MgZrMo (P4/nmm, No. 129) by ML-r2SCAN+rVV10 => AU 1.04
CsKPbF₆ (P312, No. 149) by ML-r2SCAN meta-GGA => AU 2.01
Pt3Te8 (R-3) by ML-r2SCAN meta-GGA => AU 0.91
InNiGe (Imma) by ML-r2SCAN meta-GGA => AU 0.250
AgSbCl₆ (Ia-3, No. 206) by ML-r2SCAN meta-GGA => AU 0.50
Y₂Pd₃Ga₄ (Cm, No. 8) by ML-r2SCAN meta-GGA => AU 0.65
Pb₄GeTe₂Sn (P2/m, No. 10) by ML-r2SCAN+rVV10 => AU 2.30
Tb₅NiS₄ (P-3m1, No. 164) by ML-r2SCAN meta-GGA => AU 0.46
Mn2CoAuN (P4/mmm) by ML-r2SCAN meta-GGA => AU 0.215
Ni₅Ga (Cmmm, No. 65) by ML-r2SCAN meta-GGA => AU 1.20
CdSiS₃ (P2₁/m, No. 11) by ML-r2SCAN+rVV10 => AU 4.5
Ca₂Sc₂In₄Ga₄Ni₃Rh₂ (Fmmm, No. 69) by ML-r2SCAN meta-GGA => AU 0.62
SrCaSnN (C2, No. 5) by ML-r2SCAN meta-GGA => AU 0.57
Hf₃NiPt₂ (Cmcm, No. 63) by ML-r2SCAN meta-GGA => AU 1.51
C₁₄H₁₄MgN₂O₅S₂ (P-1, No. 2) by ML-r2SCAN+rVV10 => AU 4.5
ScMg₂Si₂ (I4/mmm, No. 139) by ML-r2SCAN meta-GGA => AU 0.76